Estimates from a network trained on simulations for real and hypothetical materials (not calculations)

ML-r2SCAN run on monoclinic F5GaSn (space group C2/c, no. 15) finished: conduction-band effective mass = 0.9 m_e
ML-r2SCAN run on monoclinic AgS3SrY (space group C2/m, no. 12) finished: conduction-band effective mass = 0.4 m_e
ML-r2SCAN+rVV10 run on C9H10HoN3O9 (space group P-1) finished: conduction-band effective mass = 8 m_e
ML-HSE06 with spin-orbit coupling where it matters, over all directions run on monoclinic Cl2NbSSe (space group C2/m, no. 12), carriers: electrons finished: conduction-band effective mass = 1.2 m_e
ML-r2SCAN run on CoCr2Se3S (space group Cm) finished: conduction-band effective mass = 4 m_e
ML-r2SCAN+rVV10 run on orthorhombic L-cysteine (C3H7NO2S) finished: conduction-band effective mass = 4 m_e
ML-r2SCAN+rVV10 run on Ba2ScAlTe5 (space group Cmc21) finished: conduction-band effective mass = 0.5 m_e
ML-r2SCAN+rVV10 run on triclinic P2PtSe6Ti (space group P1, no. 1) finished: conduction-band effective mass = 2.0 m_e
ML-r2SCAN+rVV10 run on La3BS6 (space group Cmc21) finished: conduction-band effective mass = 1.2 m_e
ML-r2SCAN run on cubic Ba9Fe2N8 (space group F23, no. 196) finished: conduction-band effective mass = 3 m_e
ML-r2SCAN+U run on trigonal Al6BeCo2O12 (space group P-3m1, no. 164) finished: conduction-band effective mass = 15 m_e
ML-r2SCAN+U run on triclinic NiO2Se (space group P1, no. 1) finished: conduction-band effective mass = 4 m_e
ML-r2SCAN run on triclinic Al3Cr4CuMgSe8Te4 (space group P-1, no. 2) finished: conduction-band effective mass = 1.9 m_e
ML-HSE06 with spin-orbit coupling where it matters, over all directions run on monoclinic Al8H8Mn7O32Pt (space group Cm, no. 8) finished: conduction-band effective mass = 7 m_e
ML-r2SCAN run on triclinic Hf15O32Re (space group P1, no. 1) finished: conduction-band effective mass = 19 m_e
ML-r2SCAN run on monoclinic CuMg14O16Sc (space group P21/c, no. 14) finished: conduction-band effective mass = 0.5 m_e